AuGaLa2 (space group Pmc21) by ML-DFT-r2SCAN => quasi-static Q_LSPR (−ε_1/ε_2) at 633 nm 0.2
UPt7Ag2 (space group C2/m) by ML-DFT-r2SCAN => quasi-static Q_LSPR (−ε_1/ε_2) at 633 nm 0.3
In4GaAl5 (space group C2/m) by ML-DFT-r2SCAN => quasi-static Q_LSPR (−ε_1/ε_2) at 633 nm 2.4
Bi2GaRh2 (space group Immm) by ML-DFT-r2SCAN => quasi-static Q_LSPR (−ε_1/ε_2) at 633 nm 0.1
Pd6HfZn5 (space group Immm) by ML-DFT-r2SCAN => quasi-static Q_LSPR (−ε_1/ε_2) at 633 nm 0.2
Au3Ta12K2C14 (space group Cmcm) by ML-DFT-r2SCAN => quasi-static Q_LSPR (−ε_1/ε_2) at 633 nm 0.0
Ca4NbFe4Cu2As6Pt9 (space group P-4m2) by ML-DFT-r2SCAN => quasi-static Q_LSPR (−ε_1/ε_2) at 633 nm 0.0
Cr2LiN3 (space group P-3m1) by ML-DFT-r2SCAN => quasi-static Q_LSPR (−ε_1/ε_2) at 633 nm 0.0
InFe2Pt2RhY3 (space group Amm2) by ML-DFT-r2SCAN => quasi-static Q_LSPR (−ε_1/ε_2) at 633 nm 0.1
Co2InLa (space group P4/mmm) by ML-r²SCAN+rVV10 => quasi-static Q_LSPR (−ε_1/ε_2) at 633 nm 0.1
PdZnSrSi2 (space group I-4m2) by ML-DFT-r2SCAN => quasi-static Q_LSPR (−ε_1/ε_2) at 633 nm 0.0
Zn4Pd5Zr (space group P4/mmm) by ML-DFT-r2SCAN => quasi-static Q_LSPR (−ε_1/ε_2) at 633 nm 0.9